# Machine-learning estimates (not first-principles results)

Nd<sub>2</sub>SnS<sub>4</sub> (I-42d)
functional: ML-r²SCAN+rVV10
electron mass (along c): 0.61 m_e

NiCr(SeO4)2 (R-3)
functional: ML-r²SCAN+U
electron mass (along c): 4.9 m_e

Ga<sub>4</sub>SnS<sub>7</sub> (P-1)
functional: ML-r²SCAN+rVV10
electron mass (along c): 0.60 m_e

C<sub>14</sub>H<sub>10</sub>MgV<sub>2</sub>O<sub>5</sub> (P2/c)
functional: ML-r²SCAN+rVV10
electron mass (along c): 7.9 m_e

Ca<sub>2</sub>InO<sub>3</sub>Cl (P4/nmm)
functional: ML-DFT (r2SCAN)
electron mass (along c): 0.62 m_e

SmV<sub>2</sub>O<sub>6</sub>(IO<sub>3</sub>) (Pbcm)
functional: ML-DFT (r2SCAN)
electron mass (along c): 4.3 m_e

Cs<sub>3</sub>Cr(CO<sub>3</sub>)(PO<sub>4</sub>) (P2<sub>1</sub>/m)
functional: ML-r²SCAN+U
electron mass (along c): 9.5 m_e

BaVSe<sub>2</sub> (P4/mmm)
functional: ML-DFT (r2SCAN)
electron mass (along c): 0.81 m_e